Predictions of a model fitted to DFT for materials that may not exist (not simulated directly)

amorphous Si51Y45Al4 oxynitride with 10% N by ML-r2SCAN meta-GGA (remark: a learned potential made the glass) → formation energy -3.1 eV/atom
HfCoSi [Cmcm, No. 63], (010)-oriented surface by ML-r2SCAN meta-GGA → surface energy 2.3 J/m2
Ti₃Bi₃BNO₁₂ [P6̄, No. 174], T = 300 K by ML-r2SCAN meta-GGA → isotopically pure lattice thermal conductivity 1.6 W/(m K)
CdCr₂Se₄ [Fd3̄m, No. 227], Se-site Cl by ML-r²SCAN+rVV10 with HSE06 band edges (remark: further charges may be stable) → transition level above valence band (+1/0) 1.3 eV
AlPS₄ [P4̄2c, No. 112], S-site Cl by ML-HSE06 hybrid DFT (remark: further charges may be stable) → transition level above valence band (0/-1) 2.0 eV
BaMgSn₂Se₆ [P1̄, No. 2] by ML-r2SCAN meta-GGA → electronic permittivity by r2SCAN 6.5
MnIr₄Al₃ [Pmc2₁, No. 26] by ML-r2SCAN meta-GGA → shear modulus 110 GPa
BaSiB2Se6 [P31] by ML-r²SCAN+rVV10 → predicted band gap 2.3 eV
Ni3Y on amorphous HfO2 by ML-r2SCAN meta-GGA (remark: a learned potential made the glass) → unrelaxed work of separation 3.0 J/m²
ZnAl2Se4 [I-42m], (100) surface by ML-r2SCAN meta-GGA → ionization energy 6.2 eV
PtSeS [P63mc], interstitial H by ML-r²SCAN+rVV10 with HSE06 band edges (remark: further charges may be stable) → transition level above valence band (0/-1) 1.1 eV
VAlTe₄ in bilayer form by ML-r²SCAN+rVV10 (remark: this method failed a lab check) → work of separation 0.31 J/m²